Predictions of a model fitted to DFT for materials that may not exist (not first-principles results):

TeS3 [P2_1/c, no. 14] | ML-HSE | predicted band gap 2.06 eV
La2Mn3Sb3O14 [C2/m], neutral O vacancy, O-rich | ML-r²SCAN | ΔEf 3.26 eV
hexagonal SrAg5(0001)/cubic La2O3(110) stack | ML-r²SCAN+rVV10 (remark: this method failed a lab check) | work of separation (WoS) 0.88 J/m²
rhombohedral In6WO12(0001)/tetragonal SnO2(100) heterojunction | ML-r²SCAN+rVV10 with HSE06 band edges | hole barrier from In6WO12 into SnO2 0.35 eV